# A fitted model's guesses

We ran ML-r²SCAN+rVV10 on a-Hf0.62Zr0.26Y0.12O1.94 (remark: a learned potential made the glass) and found that its Young's modulus is 143 GPa.